Rough figures, taken from calculations and perturbed at random

| crystal | case | theory | result |
|---|---|---|---|
| rutile germania | diffusion of interstitial vanadium, doubly positive, unpaired electrons: 3 | approximate DFT-r2SCAN | migration barrier (along [0 0 1]) 0.98 eV |
| crystalline InGaZnO4, with Ga and Zn ordered in rows | interstitial He atoms, q = 0 | approximate r2SCAN | migration enthalpy (along [0 1 0]) 1.3 eV |